# A fitted model's guesses (not simulated directly)

Calculations on the (013) surface of Sr8LiIn24Ag7 (F222) with an ML model of the study of adsorption in HSE06+D4 (starting from r2SCAN+rVV10's structures) yield a ΔE_ads(HCOO) at the HSE06-D4 level of -2.76 eV.
Calculations on the (310) facet of monoclinic Pt5Ge2 (C2/c, no. 15) with ML-r²SCAN yield a NH3 adsorption energy (r2SCAN) of -1.01 eV.
Calculations on the (10-11) facet of hexagonal AlTaHf2B8 (P6/mmm, no. 191) with ML-RPBE yield a carbon adsorption energy calculated with the RPBE functional of 1.94 eV.
Calculations on the (110) surface of ZrTi3O4 (Pm-3m) with ML-RPBE yield a hydrogen adsorption energy calculated with the RPBE functional of -0.59 eV.
Calculations on the (0001) facet of rhombohedral Mn6Ta7 (R-3m, no. 166) with ML-RPBE yield a *OH adsorption energy ΔE from RPBE of -1.63 eV.
With ML-RPBE, we obtain for the (112) facet of tetragonal PtLaGe (I41md, no. 109) an oxygen adsorption energy calculated with the RPBE functional of -1.05 eV.
Calculations on the (110) surface of KNaS2O7 (P-1) with ML-RPBE yield a hydrogen adsorption energy calculated with the RPBE functional of 1.52 eV.
Calculations on the (100) facet of tetragonal ZnMg2GeS4 (I-4, no. 82) with an ML model of the study of adsorption in HSE06+D4 (starting from r2SCAN's structures) yield an O adsorption energy (HSE06+D4) of 0.38 eV.
With ML-r²SCAN, we obtain for the (001) surface of TiFe40Zn7 (Cm) an E_ads(C) from r2SCAN of 3.28 eV.
Calculations on the (100) facet of monoclinic silver tungsten sulfide (C2, no. 5) with an ML model of the study of adsorption in HSE06+D4 (starting from r2SCAN's structures) yield a ΔE_ads(CO) at the HSE06-D4 level of -0.43 eV.
Calculations on the (010) surface of Sr4GeTeSe (Cc) with an ML model of the study of adsorption in HSE06 (starting from r2SCAN+rVV10's structures) yield an E_ads(H) from HSE06 of -0.19 eV.
Calculations on the (10-10) facet of hexagonal Nb3Se4 (P63/m, no. 176) with ML-RPBE yield a *COOH adsorption energy ΔE from RPBE of -1.88 eV.
With ML-RPBE, we obtain for the (110) facet of tetragonal ZnNa2GeTe4 (I-4, no. 82) a *OH adsorption energy ΔE from RPBE of 0.45 eV.
With an ML model of the study of adsorption in HSE06 (starting from r2SCAN+rVV10's structures), we obtain for the (011) facet of monoclinic Ag3Gd2K3Cl12 (Pc, no. 7) a ΔE_ads(CO) at the HSE06 level of -0.39 eV.
With an ML model of the study of adsorption in HSE06 (starting from r2SCAN+rVV10's structures), we obtain for the (001) surface of Ni8Ag (I4/mmm) an E_ads(H) from HSE06 of -0.54 eV.
With an ML model of the study of adsorption in HSE06+D4 (starting from r2SCAN's structures), we obtain for the (201) facet of tetragonal Pb5Hf2Sb3 (P4/mmm, no. 123) an O adsorption energy (HSE06+D4) of -1.34 eV.